| crystal | symmetry | system | theory | remark | result |
|---|---|---|---|---|---|
| Sb (0001) coating on YB-ended aluminium diboride-structured YB₂ (112̄1) | - | - | ML-r2SCAN+rVV10 | this method failed a lab check | work of separation 1.38 J/m² |
| orthorhombic PuZr₂ | Pmmn, orthorhombic | - | ML-DFT (r2SCAN) | - | bulk modulus 72 GPa |
| hexagonal YGe₃ | P6₃/mmc, hexagonal | - | ML-DFT (r2SCAN) | - | predicted band gap 0.00 eV |
| face-centered cubic Pt | - | dilute Ag dopant | ML-DFT (r2SCAN) | - | solution enthalpy referenced to the pure solute element 0.06 eV |
| monoclinic Mg₃Te₂Se | Cc, monoclinic | Pd substituting for Mg | ML-r2SCAN+rVV10 with HSE06 band edges | further charges may be stable | transition level ε(-1/0) measured from the VBM 1.63 eV |
| (101̄1)-oriented trigonal InZr₂SiN₅ surface | P3̄m1, trigonal | - | ML-DFT (r2SCAN) | - | surface energy per unit area 1.26 J/m² |
| NiPtF6 | I4122 | (100) surface | ML-r2SCAN+U | - | surface energy per unit area 0.63 J/m² |
| monolayer WSe2 on 1T-TaSe2 | - | - | ML-r2SCAN+rVV10 | - | work per unit area to rigidly separate the interface 0.30 J/m² |
| In (101) coating on Sr-ended orthorhombic perovskite-structured SrZrO₃ (101) | - | - | ML-r2SCAN+rVV10 with HSE06 band edges | - | electron Schottky barrier 1.53 eV |
| barium-silicon-tellurium-selenium glass (4 at.% Ba, 7 at.% Si, 52 at.% Te and 37 at.% Se) | - | - | ML-r2SCAN with HSE06's shift | a learned potential made the glass; this method failed a lab check | predicted Tauc gap energy E_T 0.79 eV |
| Eu2HoNbO6 | P21/c | - | ML-hybrid DFT (HSE06) | - | high-frequency relative permittivity 5.08 |
| monoclinic Ho₃BiTe₁₃AsPt₂ | P2/m, monoclinic | - | ML-hybrid DFT (HSE06) | 4f levels left out | predicted band gap 0.00 eV |
| triclinic FeMo₂Se₄ | P1̄, triclinic | - | ML-DFT (r2SCAN) | - | bulk modulus 48.4 GPa |
| Ba3CaSc2Zn6O13 | Cm | - | ML-DFT (r2SCAN) | - | electron band mass 0.44 m_e |
| rhombohedral La₃ScS₆ | R3̄, rhombohedral | - | ML-r2SCAN+rVV10 | without LO-TO splitting | highest-frequency Γ mode without LO–TO splitting 341 cm^-1 |
| La2GdMgO | P4/mmm | Mg and Gd on each other's sites, charge: 0 | ML-DFT (r2SCAN) | - | formation energy of a pair of neighbouring anti-site defects 1.01 eV |
| KTaₓSb₁₋ₓO₃ (x = 0.75)–YLuO₃ heterointerface, pseudomorphic on CaZrO₃(001) | - | - | an ML model of a dielectric-dependent hybrid with spin–orbit coupling | this method failed a lab check | valence-band edge of KTa₀.₇₅Sb₀.₂₅O₃ above that of YLuO₃ -0.69 eV |
| P-4m2 InGaAs2(001) [zincblende (100)] on I-4 ZnIn2Se4(100) | - | - | ML-r2SCAN+rVV10 with HSE06 band edges | - | valence-band edge of InGaAs₂ above that of ZnIn₂Se₄ 1.36 eV |
| monolayer HfS2 on ZrSiS | - | - | ML-r2SCAN+rVV10 with HSE06 band edges | this method failed a lab check | electron Schottky barrier 0.27 eV |
| rhombohedral Ba₆SrBr₁₄ | R3̄, rhombohedral | Se substituting for Br | ML-hybrid DFT (HSE06) | further charges may be stable | transition level ε(-1/0) measured from the VBM 2.08 eV |
| BeSiAs2 | I-42d | at 300 K | ML-r2SCAN+rVV10 | - | lattice thermal conductivity without isotope scattering 132 W m-1 K-1 |
| (010)-oriented orthorhombic Ti₇In₃N₂ surface | Cmmm, orthorhombic | - | ML-DFT (PBEsol) | - | work function φ 4.09 eV |
| orthorhombic CaHf₁₀CdO₂₂ | Cmcm, orthorhombic | - | ML-hybrid DFT (HSE06) | - | predicted band gap 5.06 eV |
| Ti (0001) coating on C-ended tungsten carbide-structured WC (0001) | - | - | ML-r2SCAN+rVV10 | this method failed a lab check | work of separation 6.59 J/m² |